Source of all values: a machine-learned model estimating the named method's output, not calculations or measurements. Some random noise has been added.

For Ta on Si's site next to interstitial Li in 3C-SiC (F-43m), ML-predicted HSE06 gives the E_bind (positive means attraction) for neutral pair from neutral constituents as 0.4 eV.
For the interface segregation energy (referenced to the dopant inside the semiconductor, negative if the best interface site attracts it) for a substitutional aluminum atom at the Ge(111) face beneath a layer of NiSi₂ (remark: an idealized interface), the ML-predicted r2SCAN value is -1.22 eV.
According to ML-predicted HSE06, the E_bind (positive if bound) for neutral defects for Te on C's site next to interstitial Sc in C (Fd-3m) equals about 2.72 eV.
ML-predicted r²SCAN+rVV10 puts the work of adhesion (energy per area to part the interface into relaxed surfaces, leaving the impurity where the energy is lower) for the Tl(0001)/aluminium diboride-structured MgB₂(10-11) junction incorporating 4.9 atoms of manganese per square nanometre (remark: this method has passed no lab check, and failed one on pairs that react) at 1.90 J/m^2.
In this work, the association energy for neutral defects (energy released on pairing) for the C-Co pair (C_O–Co_i) in monoclinic HfO2 at the ML-predicted HSE06 level is 4.9 eV.
The value we adopt for the ML-predicted r2SCAN interfacial segregation energy of selenium occupying one Si site at the buried interface of BaGe₆ (relaxed from COD 4341768)-covered Si(110) (remark: an idealized interface) is -1.5 eV.
For a system consisting of Cd on Ge's site next to F on O's site in rutile GeO2 (P42/mnm), the ML-predicted HSE06 binding energy (positive if they attract) (between neutral defects) is 3.94 eV.
ML-predicted HSE06 puts the complex binding energy (sum of the two neutral formation energies minus that of the neutral pair) for the nearest-neighbour pair of a single molybdenum adatom and a single tantalum adatom in MoS₂ monolayer at about 0.70 eV.
Result for Si replacing Cu paired with H replacing O in cuprite (Cu₂O), ML-predicted HSE06 level, binding energy Eb for neutral pair from neutral constituents (isolated defects minus complex): 1.3 eV.
Note that the ML-predicted HSE06 binding energy E$_{b}$ (neutral pair from neutral constituents, isolated defects minus complex) for Mo on Sc's site next to interstitial Ru in cubic Sc2O3 (Ia-3) is 1.0 eV.
For the total cluster binding energy of a complex of one vacancy and two Ge and one S on adjoining lattice sites in diamond cubic Si (Fd-3m) (remark: all defects neutral), ML-predicted HSE06 yields about 4.00 eV.
In the case of a complex of a tungsten substitutional and fluorine in an interstitial position in diamond-cubic Ge (Fd-3m, No. 227), the binding energy Eb (positive means attraction) for neutral defects from ML-predicted HSE06 is 1.7 eV.
ML-predicted HSE06 puts the binding energy E$_{b}$ (neutral pair from neutral constituents, positive if bound) for a complex of Zr-site P and Zr-site Ba (PZr–BaZr) in Hf1 O4 Zr1 (#7, ordered arrangement of the alloy atoms) at about 5.52 eV.
For Sr on Al's site next to interstitial Al in zinc-blende AlAs (F-43m), the association energy for neutral pair from neutral constituents (> 0 is attractive) expected from ML-predicted HSE06 is 2.55 eV.
